# Neural-network predictions

Formula, Symmetry, Functional, Drude plasma energy ħΩ_p [eV]
tetragonal Mg5CaSr4, "P4/mmm, tetragonal", ML-r2SCAN, 4.52
hexagonal SnAg3In, "P6_3/mmc, hexagonal", ML-r2SCAN, 5.93
hexagonal GaCuNb, "P-62m, hexagonal", ML-r2SCAN, 2.12
trigonal Ag7NbZr2Ca2, "P-3m1, trigonal", ML-r2SCAN, 2.95
tetragonal Ga7PdCa2, "P-4m2, tetragonal", ML-r2SCAN, 5.00
orthorhombic La5Mo4Ti2, "Ibam, orthorhombic", ML-r2SCAN, 2.39
trigonal Mg2MnSiPd2Rh, "P3m1, trigonal", ML-r2SCAN, 4.50
orthorhombic B4ZnGa2, "Immm, orthorhombic", ML-r2SCAN, 5.94
orthorhombic Ta2Ni15Ge3Mo6, "Pmm2, orthorhombic", ML-r2SCAN, 2.56
CaZn4Ga2, Cmmm, ML-r2SCAN, 6.59
triclinic Cu13Si2, "P-1, triclinic", ML-r2SCAN, 6.02
ScHfW3C5, Pmm2, ML-r2SCAN, 3.35